Machine-learning estimates, not calculations

surrogate HSE run on alpha-Al2O3 (space group R-3c), Ta on Al's site next to interstitial Fe (remark: shallow levels aren't counted) finished: transition level above valence band (0/-1) = 7.15 eV
ML-predicted HSE run on magnesium monoxide, Be substituting for Mg neighboring Zn substituting for Mg (remark: shallow levels aren't counted) finished: transition level above valence band (0/-1) = 6.18 eV
ML-HSE run on rutile TiO2 (space group P42/mnm), interstitial H next to interstitial Ni (remark: shallow levels aren't counted) finished: transition level above valence band (+2/+1) = 2.65 eV
ML-HSE run on monoclinic zirconium(IV) oxide (space group P21/c), Na substituting for Zr neighboring an interstitial H atom (remark: shallow levels aren't counted) finished: transition level above valence band (+1/0) = 0.33 eV
ML-HSE run on elemental silicon, interstitial Fe atom neighboring a native Si interstitial (remark: shallow levels aren't counted) finished: transition level above valence band (+1/0) = 0.44 eV
surrogate HSE run on beta-trisilicon tetranitride, P substituting for Si neighboring an interstitial K atom (remark: shallow levels aren't counted) finished: transition level above valence band (-2/-4) = 5.72 eV
ML-predicted HSE run on monoclinic ordered Hf0.5Zr0.5O2 (space group Pc), Ga substituting for Zr neighboring In substituting for Hf, an ordered alloy (remark: shallow levels aren't counted) finished: transition level above valence band (-2/-4) = 5.46 eV
surrogate HSE run on aluminium nitride, vacant Al site neighboring an interstitial Ni atom (remark: shallow levels aren't counted) finished: transition level above valence band (-2/-3) = 4.61 eV
ML-predicted HSE run on beta-gallium sesquioxide, Sn substituting for Ga neighboring Te substituting for O (remark: shallow levels aren't counted) finished: transition level above valence band (+3/+1) = 1.16 eV
ML-predicted HSE run on hafnon (hafnium(IV) silicate), Ga substituting for Hf neighboring Nb substituting for Si (remark: shallow levels aren't counted) finished: transition level above valence band (-3/-4) = 6.76 eV
ML-predicted HSE run on gallium mononitride, interstitial Cu atom neighboring an interstitial Ni atom (remark: shallow levels aren't counted) finished: transition level above valence band (+2/+1) = 1.28 eV
surrogate HSE run on cubic Y2O3 (space group Ia-3), Be on Y's site next to Lu on Y's site (remark: shallow levels aren't counted) finished: transition level above valence band (+1/0) = 1.06 eV
ML-estimated HSE run on 4H-SiC (space group P63mc), S on C's site next to vanadium (V, which isn't a vacancy) on C's site (remark: shallow levels aren't counted) finished: transition level above valence band (0/-1) = 3.08 eV
estimated HSE run on antiferrodistortive strontium titanium trioxide, Hf substituting for Sr neighboring an interstitial Co atom (remark: shallow levels aren't counted) finished: transition level above valence band (+5/+4) = 1 eV
ML-estimated HSE run on monoclinic hafnium(IV) oxide, Na substituting for Hf neighboring W substituting for Hf (remark: shallow levels aren't counted) finished: transition level above valence band (+2/+1) = 0.44 eV
surrogate HSE run on molybdenite (moly disulfide) (space group P63/mmc), interstitial Cr atom neighboring a native S interstitial (remark: shallow levels aren't counted) finished: transition level above valence band (+2/0) = 0.56 eV
estimated HSE run on gallium monoarsenide, N substituting for As neighboring Sr substituting for Ga (remark: shallow levels aren't counted) finished: transition level above valence band (0/-1) = 0.11 eV
surrogate HSE run on zinc-blende SiGe (space group F-43m), Mn on Ge's site next to Zn on Si's site, an ordered alloy (remark: shallow levels aren't counted) finished: transition level above valence band (-1/-2) = 1.05 eV
ML-estimated HSE run on bixbyite diindium trioxide, Y substituting for In neighboring an interstitial vanadium atom (remark: shallow levels aren't counted) finished: transition level above valence band (+2/+1) = 2.35 eV
surrogate HSE run on rhombohedral perovskite lanthanum aluminium oxide, Fe substituting for Al neighboring Sr substituting for La (remark: shallow levels aren't counted) finished: transition level above valence band (-1/-2) = 3.68 eV
ML-HSE run on wurtzite ZnO (space group P63mc), Li on Zn's site next to Se on O's site (remark: shallow levels aren't counted) finished: transition level above valence band (+3/+1) = 0.45 eV
estimated HSE run on quartz (silicon(IV) oxide) (space group P3221), Mg substituting for Si neighboring a native O interstitial (remark: shallow levels aren't counted) finished: transition level above valence band (+2/+1) = 0.98 eV
ML-HSE run on quartz-type germanium(IV) oxide, As substituting for Ge neighboring Y substituting for Ge (remark: shallow levels aren't counted) finished: transition level above valence band (0/-2) = 5 eV
surrogate HSE run on h-BN (space group P63/mmc), Ca on B's site next to interstitial Fe (remark: shallow levels aren't counted) finished: transition level above valence band (+1/0) = 2.4 eV